These calculated values have been blurred a little, so none is exact

According to approximate HSE06, Mg on Si's site next to interstitial F in alpha-quartz SiO2 (remark: Mg_Si–F_i(-1) can rearrange into a lower defect; Mg_Si–F_i can rearrange into a lower defect; the host may rearrange around Mg_Si(0); F_i can rearrange into a lower defect) has a binding energy (positive if they attract) (Mg_Si(0) + F_i(-1) → Mg_Si–F_i(-1)) of 1.47 eV.
According to approximate HSE06, Si on the Al sublattice paired with the Hf-on-Al substitution at nearest-neighbour distance in α-Al2O3 (R-3c) has a binding energy (positive if they attract) (Hf_Al(+1) + Si_Al(+1) → Hf_Al–Si_Al(+2)) of 0.09 eV.
According to approximate HSE06, a boron atom occupying a silicon site paired with a sulfur atom occupying a carbon site in 4H-SiC has a complex binding energy for total charge +1 of 2.06 eV.
At the approximate HSE06 level, a complex of one Cl atom in place of a host O atom and Y occupying one Zr site at nearest-neighbour separation in monoclinic ZrO2 shows a Fermi-level-dependent binding energy at the conduction band's bottom of 0.49 eV.